crystal	theory	remark	work of separation [J/m²]
Tl(0001) on BAs(110) (zinc blende structure)	ML-r²SCAN+rVV10	this method failed a lab check	0.88